All values below are estimates from a machine-learned model of what the named method would give, not calculations or measurements. Some random noise has been added.

Surrogate HSE06 | monolayer WSe2 containing one chlorine atom in place of a host Se atom and silicon substituting for Se as nearest neighbours (remark: all defects neutral) | pair binding energy | 1.1 eV
Note that the surrogate HSE06 Eb (positive means attraction) for neutral pair from neutral constituents for a vacancy of O next to As on O's site in α-Al2O3 (R-3c) is 4.28 eV.
In the surrogate HSE06 description of interstitial Nb next to interstitial Ta in CuAu-I ordered InGaAs2 (P-4m2, an ordered alloy), the binding energy (positive if they attract) (between neutral defects) is 1.20 eV.
The surrogate HSE06 binding energy Eb (energy released on pairing) for neutral pair from neutral constituents for Ga on B's site next to Zn on B's site in h-BN (P63/mmc) is 0.36 eV.
The table lists the surrogate HSE06 binding energy of the complex (positive means attraction) for neutral defects for a gallium dopant on a silicon site neighboring a vanadium dopant on a silicon site in zircon (ZrSiO4) as about 4.9 eV.
Applied to the first-neighbour pair formed by an added aluminum atom on top of the layer and an extra molybdenum atom on the monolayer in monolayer MoS2 (remark: all defects neutral), surrogate HSE06 gives the binding energy as 0.7 eV.
The binding energy (positive if they attract) (between neutral defects) obtained with surrogate HSE06 for a nearest-neighbor V_Ca–S_i pair in CaF2 (Fm-3m, #225) is 5.9 eV.
Our surrogate HSE06 estimate of the binding energy for neutral pair from neutral constituents (energy cost of separating the pair) for a complex of an O-site vacancy and a Zr atom occupying a Zn lattice site in monoclinic IGZO (P2/m, chemically ordered alloy) is about -0.1 eV.
As for the complex formed by an O vacancy and a Ta interstitial defect in bixbyite In2O3, the binding energy (neutral pair from neutral constituents, energy cost of separating the pair) with surrogate HSE06 comes out at 0.7 eV.
We report the surrogate HSE06 association energy for neutral defects (energy released on pairing) for a vacancy of Ga next to Mg on Zn's site in InGaZnO4 (P2/m, an ordered alloy) as 0.15 eV.
